ML estimates (not simulated directly).

Zr3Sc3Be10W2(210) (space group Amm2, #38); ML-PBEsol; surface energy 2.17 J/m2
ZnTi5(331) (space group F-43m, #216); ML-r2SCAN; surface energy 1.99 J/m2
MoSnO5(001) (space group C2/c, #15); ML-r2SCAN; surface energy 0.56 J/m2
KCdSb(010) (space group Pnma, #62); ML-r2SCAN; surface energy 0.37 J/m2
Cd3Ga2Si3O12(110) (space group Ia-3d, #230); ML-r2SCAN+U; surface energy 1.69 J/m2
La2N3 (space group I-43d), (100) surface; ML-r2SCAN; surface energy 0.80 J/m2
P3N5(101) (space group Pnnm, #58); ML-r2SCAN; surface energy 1.10 J/m2
Ga2Au(0001) (space group P-3m1, #164); ML-r2SCAN; surface energy 0.67 J/m2
TiNi9Ge2(010) (space group Cmmm, #65); ML-r2SCAN; surface energy 2.10 J/m2
TlFePdSe3(01-11) (space group P-3m1, #164); ML-r2SCAN; surface energy 0.26 J/m2
Sr5CeHfGe3O15(01-12) (space group R3m, #160); ML-r2SCAN; surface energy 1.21 J/m2
Be5Ge2Ti3N10(021) (space group C222, #21); ML-r2SCAN; surface energy 1.99 J/m2
In2W4O13(1-11) (space group P-1, #2); ML-r2SCAN; surface energy 0.35 J/m2
Nb6CN2(11-22) (space group P-31m, #162); ML-r2SCAN; surface energy 2.83 J/m2
AsOsZr4(101) (space group P2/m, #10); ML-r2SCAN; surface energy 1.61 J/m2
Cu2MgSnTe4(110) (space group I-42m, #121); ML-r2SCAN+rVV10; surface energy 0.52 J/m2